# Surrogate-model predictions for known or invented materials (not calculations)

When Na₄NpU₃Br₁₈Cl₆ in P1, #1 is calculated with ML-r²SCAN+rVV10, the spacing of the two lowest conduction bands in the spin channel of the CBM is 0.0 eV. We ran ML-r²SCAN+U on Ba₄Sn₂PtO₁₀ in Cmce, #64 and found that its B/G is 2.2. We ran ML-HSE06 hybrid DFT on RbBe₂F₅ in C2, #5 and found that its n is 1.36. We ran ML-r2SCAN meta-GGA on Sc3MgZr2 in P4/mmm and found that its λ at the reflectance dip is 465 nm. When EuHfS₃ in Pnma, #62 (at 300 kelvin) is calculated with ML-r2SCAN meta-GGA, the thermal diffusivity α (lattice only) is 1.4 mm²/s. When TaO in Pm-3m is calculated with ML-r2SCAN meta-GGA, the largest phonon band gap is 101 cm-1. When MgY₄CuO₈ in Cmmm, #65 is calculated with ML-r2SCAN meta-GGA, the m*h,∥c is 1.5 m_e. When Ru5Si3 in P4/mmm is calculated with ML-r2SCAN meta-GGA, the E is 349 GPa. When the interface between W (110) and FeB-type ZrSi (111) is calculated with ML-r²SCAN+rVV10 (remark: this method failed a lab check), the contact angle is 85 degrees. When TaCoNi2 in Amm2 is calculated with ML-r2SCAN meta-GGA, the unscreened Drude plasma energy is 2.0 eV. When YCuRh in Cmcm is calculated with ML-r2SCAN meta-GGA, the unscreened plasma energy (minimum over polarisation directions) is 3.8 eV. We ran ML-r2SCAN meta-GGA on Pd₂Mg₃W in R3̄m, #166 (remark: probably metallic, and in good metals electrons carry most of the heat) and found that its κ_min is 0.81 W/(m K). When Ga₈Al₇BiAs₈P₈ in P1, #1 is calculated with ML-HSEsol, the predicted electronic band gap Eg with SOC included is 0.9 eV. We ran ML-r²SCAN + SOC on Ba3MgTa2O9 in P-3m1 and found that its spin splitting of the valence band is 0.0 meV. We ran ML-r²SCAN+rVV10 on Pm3̄m RuAl (110) on P4₂/mnm Ti₂N (110) and found that its V_CPD is 1.3 eV. We ran ML-r2SCAN meta-GGA on ThGeSe in I4/mmm, #139 and found that its g(EF) is 0.17 per eV per atom.